Estimates from a network trained on simulations for real and hypothetical materials (not simulated directly):

SrCaMnNbO6 (I-4m2)
functional: ML-r2SCAN+U
logarithmic derivative of the magnetic moment with respect to volume: 0.24

tetragonal SnPO$_{2}$F$_{3}$ (P$\bar{4}$2m, No. 111)
functional: ML-r2SCAN+rVV10
sound velocity v$_{T}$ (shear mode): 1.54 km/s

hexagonal actinium trifluoride (AcF$_{3}$) (P6$_{3}$/m, No. 176)
functional: ML-r2SCAN+rVV10
energy of formation including the spin-orbit interaction: -3.77 eV per atom

orthorhombic YLaPd$_{2}$ (Amm2, No. 38)
functional: ML-r²SCAN
CIELAB lightness L*: 74.3

Al7Mo (Cmmm)
functional: ML-r²SCAN
interband contribution to ε$_{2}$ at 2 eV: 37.4

cubic Tl$_{6}$CdBr$_{8}$ (Fm$\bar{3}$m, No. 225)
functional: ML-r2SCAN + spin-orbit coupling
SOC-induced spin-splitting parameter α (conduction band): 0.0000 eV Å

hexagonal FeNb$_{3}$S$_{6}$ (P6$_{3}$22, No. 182), neutral vacancy on the niobium sublattice, Nb-rich
functional: ML-r²SCAN
change in total magnetic moment: 0.08 Bohr magnetons

triclinic Pb$_{4}$Mg$_{2}$Si$_{3}$O$_{11}$(SO$_{4}$) (P1, No. 1)
functional: ML-r²SCAN
bulk modulus of elasticity: 53 GPa

K2CdNp3O12 (C2/m)
functional: ML-r2SCAN shifted to the HSE06 gap
photovoltaic efficiency limit of a 0.5 μm film from direct optical transitions: 2.7 %

orthorhombic Li$_{5}$Sc$_{5}$Zn$_{4}$Sn$_{6}$Se$_{20}$ (Imma, No. 74)
functional: ML-r2SCAN+rVV10
energy separation ΔE to the next valence band: 0.151 eV

NiV2O6 (P-1)
functional: ML-r²SCAN
F$_{vib}$(600 K): -22 meV per atom

tetragonal NiAgZn$_{2}$ (P4/mmm, No. 123)
functional: ML-r²SCAN
interband contribution to ε$_{2}$ at 5 eV: 6.18